Ir$_2$Pb$_2$SrTl$_3$ (space group Fm-3m) by ML-r2SCAN => unscreened plasma frequency 3.13 eV
Ir4RhPt3 (space group P4mm) by ML-r2SCAN => unscreened plasma frequency 7.24 eV
B$_6$HfLiMg (space group P-6m2) by ML-r²SCAN, from the Fermi surface => mean free-carrier plasma frequency ω$_{pl}$ 4.39 eV
Ta4W2AuTe (space group Cmcm) by ML-r2SCAN => unscreened plasma frequency 3.16 eV
Fe2SnSb2 (space group C2/c) by ML-r2SCAN => unscreened plasma frequency 2.43 eV
SrYSe2 (space group R-3m) by ML-r²SCAN+rVV10 => unscreened plasma frequency 4.29 eV
Co$_5$Cu$_3$ (space group Cmmm) by ML-r2SCAN => unscreened plasma frequency 6.48 eV
Sc4FeAl (space group F-43m) by ML-r2SCAN => unscreened plasma frequency 1.19 eV
FeGaIr$_4$Pt$_2$ (space group P312) by ML-r2SCAN => unscreened plasma frequency 3.36 eV
Sr2SiGa (space group P21/m) by ML-r2SCAN => unscreened plasma frequency 2.18 eV
Sc2Y2N3 (space group C2/m) by ML-r2SCAN => unscreened plasma frequency 2.75 eV
K6BaMn8Cu2Cl30 (space group I4/mmm) by ML-r²SCAN+U => unscreened plasma frequency 0.67 eV
Ga$_5$Pr$_6$ (space group Pm-3m) by ML-r2SCAN => unscreened plasma frequency 2.77 eV
Sr3Ta2PtRh8 (space group P-31m) by ML-r2SCAN => unscreened plasma frequency 3.09 eV
La$_3$Pt$_{13}$ScZn$_9$ (space group P6/mmm) by ML-r2SCAN => unscreened plasma frequency 3.97 eV
B$_{15}$Ta$_{16}$ (space group Imm2) by ML-r2SCAN => r2SCAN plasma frequency 3.41 eV
AlSiAgTe4 (space group P-31m) by ML-r2SCAN => unscreened plasma frequency 1.19 eV
MnCo2 (space group P-3m1) by ML-r2SCAN => unscreened plasma frequency 6.12 eV
MgPd$_2$Sb (space group Fm-3m) by ML-r²SCAN+rVV10 => unscreened plasma frequency 5.79 eV
Fe$_2$MoSi (space group Fm-3m) by ML-r2SCAN => unscreened plasma frequency 3.27 eV
CuHf$_5$Pb$_3$ (space group P6$_3$/mcm) by ML-r2SCAN => unscreened plasma frequency 2.95 eV
CaIn$_6$Rh$_4$ (space group P1) by ML-r2SCAN => unscreened plasma frequency 2.73 eV
CoLaO$_6$Ru (space group P312) by ML-r²SCAN+U => unscreened plasma frequency 0.85 eV
As$_2$Sc$_3$ (space group P4/m) by ML-r²SCAN+rVV10 => unscreened plasma frequency 1.90 eV